Learned estimates of DFT results for known or invented materials (not calculations):

| Formula | Space group | System | Method | Remark | Result |
|---|---|---|---|---|---|
| monoclinic K2HfO3 | C2/m, monoclinic | - | ML-DFT-r2SCAN | - | shear elastic modulus 49 GPa |
| BiAlxSc1−xO3 (x = 0.25)/silver antimonate grown on Ba0.5Sr0.5HfO3(001) | - | - | an ML model of a dielectric-dependent hybrid + SOC | this method failed a lab check | conduction band offset of the second layer with respect to the first layer -2.27 eV |
| Sr4In3SnB4 | R-3m | - | ML-DFT-r2SCAN | - | mean linear CTE at 300 K 14.5 10⁻⁶/K |
| 1L tin diselenide in contact with tantalum nitride (110) | - | - | ML-r2SCAN+rVV10 | - | rigid work of separation 5.54 J/m^2 |
| monoclinic AlI3Br6(11-1) slab | C2/c, monoclinic | - | ML-r2SCAN+rVV10 | - | surface formation energy 0.13 J/m^2 |
| amorphous germanium-tellurium-selenium (7 at.% Ge, 42 at.% Te and 51 at.% Se) | - | - | ML-r2SCAN+rVV10 | a learned potential made the glass | energy of formation 0.05 eV per atom |
| MgSc3Ag10Au | P4/mmm | - | ML-DFT-r2SCAN | - | plasma frequency 4.33 eV |
| monoclinic Mo5Si2 | C2/c, monoclinic | - | ML-DFT-r2SCAN | - | enthalpy of formation -0.24 eV per atom |
| amorphous germanium-antimony-selenium (10 at.% Ge, 12 at.% Sb and 78 at.% Se) | - | - | ML-r2SCAN+rVV10 | a learned potential made the glass | Young's modulus E 14.7 GPa |
| monoclinic CaBi3S6 | P2_1/m, monoclinic | - | ML-DFT-HSE06 | - | predicted E_gap 0.00 eV |
| cubic CaCo3Rh4O12 | Im-3, cubic | - | ML-r2SCAN+U | - | plasma frequency 1.27 eV |
| La4In12Sn3BiRh2 | Amm2 | - | ML-DFT-HSE06 | - | predicted E_gap 0.00 eV |
| rhombohedral NaAlSe2 | R-3m, rhombohedral | - | ML-DFT-HSE06 | - | optical dielectric constant 5.57 |
| CdS1−xSex (x = 0.5625)/In0.25Al0.75As0.3125Sb0.6875 grown on Al0.5625Ga0.4375Sb(001) | - | - | ML-HSE06 + SOC | this method failed a lab check | valence band offset of the first layer with respect to the second layer -1.18 eV |
| monoclinic Al2InCrO6 | P2_1/c, monoclinic | - | ML-DFT-HSE06 | - | optical dielectric constant 3.81 |
| orthorhombic Rb4OTe | Cmcm, orthorhombic | - | ML-r2SCAN+rVV10 | - | electron effective mass m* 0.32 mₑ |
| trigonal HfNb3V2Si10Mo4 | P3m1, trigonal | - | ML-DFT-PBEsol | - | incompressibility 204 GPa |
| zinc oxide (000-1) covered by hafnium disilicide | - | - | ML-r2SCAN with HSE06 band edges | this method failed a lab check | barrier height Φ_Bn 0.19 eV |
| fluorite-type AuGa2 | - | - | ML-DFT-r2SCAN | - | unscreened plasma frequency ω_p from the r²SCAN functional 8.08 eV |
| InxGa1−xAs (x = 0.3125)/In0.125Al0.125Ga0.75P grown on Al0.4375Ga0.5625P(001) | - | - | ML-HSE06 + SOC | this method failed a lab check | valence band offset of the first layer with respect to the second layer 0.87 eV |
| trichromium silicide (100) on tellurium dioxide (101) | - | - | ML-r2SCAN+rVV10 with HSE06 band edges | this method failed a lab check | barrier height Φ_Bn 1.62 eV |
| BiPt2Te3 | P3m1 | - | ML-r2SCAN+rVV10 | - | shear elastic modulus 25.4 GPa |
| HfTi7Al6O24 | C2/c | Ca on Hf's site | an ML model of the study of a defect (r2SCAN, against HSE06's band edges) | further charges may be stable | formation energy of the defect with the Fermi level at mid-gap, under growth conditions that favour it 0.87 eV |
| monoclinic TlFeP2O7 | P2_1/c, monoclinic | - | ML-r2SCAN+U | - | incompressibility 69 GPa |
| indium arsenide (001) covered by strontium monosilicide | - | - | ML-r2SCAN with HSE06 band edges | this method failed a lab check | barrier height Φ_Bn -0.70 eV |
| β-Al1.5In0.25Ga0.25O3/β-AlGaO3 grown on β-Al0.5In0.25Ga1.25O3(010) | - | - | an ML model of a dielectric-dependent hybrid + SOC | this method failed a lab check | conduction band offset of the second layer with respect to the first layer 0.10 eV |
| glassy 62Y$_2$O$_3$–38Al$_2$O$_3$ (mol%) | - | - | ML-r2SCAN+rVV10 | a learned potential made the glass | energy of formation -3.62 eV per atom |
| amorphous Si-Y-La-B-O (cation ratio Si:Y:La:B = 61:17:12:10) | - | - | ML-r2SCAN with HSE06's shift | a learned potential made the glass; this method failed a lab check | predicted optical gap E_opt from Tauc extrapolation 6.58 eV |
| rhombohedral In4C3 | R-3m, rhombohedral | - | ML-DFT-r2SCAN | - | static relative permittivity 26.7 |
| monoclinic Ag(O2)F | P2_1, monoclinic | - | ML-r2SCAN+rVV10 | - | electron effective mass m* 3.5 mₑ |
| trigonal CsAgF2(11-20) slab | P3m1, trigonal | - | ML-DFT-r2SCAN | - | valence band maximum below the vacuum level 5.04 eV |
| orthorhombic Ta3VSe6 | I2_12_12_1, orthorhombic | - | ML-DFT-r2SCAN | - | shear elastic modulus 56 GPa |